ML estimates for possibly hypothetical materials.

Q: What does ML-r2SCAN meta-GGA give for DyPdSn (space group F-43m) (remark: without LO-TO splitting)?
A: The top zone-centre optical mode is 147 cm⁻¹.

Q: What does ML-r2SCAN with HSE06's shift give for amorphous Si69B31 oxynitride with 20% N (remark: a learned potential made the glass; this method failed a lab check)?
A: The estimated Tauc bandgap Eg is 5.78 eV.

Task: estimate the ML-r2SCAN+rVV10 with HSE06 band edges result for the ZrSiTe/monolayer PtS2 contact (remark: this method failed a lab check).
Answer: n-type Schottky barrier height 0.83 eV

Q: What does ML-HSE06 hybrid DFT give for N substituting for O in TiW2O6 (space group P3m1) (remark: further charges may be stable)?
A: The donor level (0/1+) above Ev is 0.29 eV.

Q: What does ML-r2SCAN+rVV10 with HSE06 band edges give for a film of tetragonal CuAu(110) on tetragonal PtS(101) (remark: this method failed a lab check)?
A: The n-type Schottky barrier height is 0.73 eV.

Q: What does ML-r2SCAN meta-GGA give for an isolated Si impurity in Re (space group P63/mmc)?
A: The enthalpy of dissolution of the solute from its elemental form is 0.02 eV.

Task: estimate the ML-r2SCAN+rVV10 with HSE06 band edges result for the interface between Cu(001) and SrF2(110) (fluorite type).
Answer: n-type Schottky barrier height 3.85 eV

Task: estimate the ML-HSE06 hybrid DFT result for the (010) wurtzstannite Cu2MnGeS4 surface (from the bulk band edges).
Answer: ionization energy 5.84 eV

Task: estimate the ML-r2SCAN meta-GGA result for monoclinic double perovskite La2MgHfO6.
Answer: rigidity modulus 81 GPa

Q: What does ML-r2SCAN meta-GGA give for Os6CoGa7 (space group P-6m2)?
A: The rigidity modulus is 91 GPa.

Task: estimate the ML-r2SCAN meta-GGA result for non-crystalline Zn0.46La0.28Y0.26Ox (remark: a learned potential made the glass).
Answer: dielectric constant κ (static) 18.8

Task: estimate the ML-r2SCAN meta-GGA result for crystalline Pt3Bi on amorphous HfSiO4 with 7 O/nm² between them (remark: a learned potential made the glass).
Answer: W_sep (unrelaxed) 1.30 J/m^2